About these data: all values are estimated by a machine-learned model of the named method and are neither calculated nor measured. Some random noise has been added.

The table lists the surrogate HSE06 neutral complex binding energy for an interstitial Nb atom paired with Li at a site normally held by Si at nearest-neighbour distance in silicon as 3.2 eV.
Within surrogate HSE06, the defect-pair binding energy for interstitial Zr and interstitial Au side by side in silicon (remark: all defects neutral) comes to 1.71 eV.
The defect-defect binding energy for a defect pair in silicon with one Se atom in place of a host Si atom next to an interstitial Sc atom (remark: all defects neutral), according to surrogate HSE06, is about 0.8 eV.
Result for the nearest-neighbour pair of substitutional La and Se on a host lattice site in silicon, surrogate HSE06 level, binding energy (energy released when two neutral defects form a neutral pair): 2.60 eV.
Question: For a monovacancy with one Mg and two Te substituted in its first shell in Ge, what is the overall cluster binding energy (all species neutral, positive when more stable than the fully separated parts) in surrogate HSE06? Answer: about 6.59 eV.
For the neutral-interstitial binding energy for the defect in silicon made by adding the H interstitial to the Ge4V complex, the surrogate HSE06 value is about 2.1 eV.
When a defect pair in Si (Fd-3m) with N substituting for Si next to an interstitial Co atom is treated with surrogate HSE06, the binding energy (drop in energy from two distant neutral defects to one neutral pair) is 1.4 eV.
The surrogate HSE06 result for the binding energy of Y occupying one Si site adjacent to a substitutional W atom in silicon (remark: all defects neutral) is 2.8 eV.
The surrogate HSE06 value of the interstitial detachment energy (cost of moving the added interstitial far from the cluster, all species neutral) for a vacancy whose nearest neighbours include three Bi in germanium after capturing the Ru_i defect is 0.8 eV.
With the surrogate HSE06 functional, the interstitial trapping energy (energy before capture minus energy after, neutral charge states throughout) for the Ni_i defect trapped by the B3V cluster in Ge works out to 2.5 eV.
The surrogate HSE06 trap binding energy (last interstitial only, all species neutral, positive if trapped) for a single H interstitial trapped by a vacancy with two Bi on neighbouring lattice sites in Si (Fd-3m) is 2.38 eV.
This section concerns SiGe, ordered as zinc blende (the real alloy is random) containing S on the Ge sublattice and the Ni_Si substitutional defect as nearest neighbours, whose neutral-pair binding energy in surrogate HSE06 is 2.2 eV.
The surrogate HSE06 data give the pair binding energy for SiGe with an extra H atom between lattice sites sitting right next to F on the Ge sublattice (remark: all defects neutral) as 2.6 eV.
Density functional theory with surrogate HSE06 puts the neutral complex binding energy for Sb on the Si sublattice with an interstitial Pt atom as its nearest neighbour in silicon at 0.34 eV.
The surrogate HSE06 value of the stepwise interstitial binding energy for a single Pd interstitial added to a vacancy with two B on neighbouring lattice sites in Si (remark: all defects neutral) is 3.93 eV.
For a single S interstitial bound to a single Se2V defect in Ge, we find the surrogate HSE06 interstitial binding energy (relative to the existing neutral cluster and a distant neutral interstitial, positive if bound) to be about 2.9 eV.
For Si (Fd-3m) with interstitial vanadium sitting right next to the Ta-on-Si substitution, we find the surrogate HSE06 binding energy (drop in energy from two distant neutral defects to one neutral pair) to be 1.88 eV.
For a defect pair in silicon with substitutional Se next to substitutional Sb (remark: all defects neutral), the defect-defect binding energy at the surrogate HSE06 level of theory is 0.5 eV.
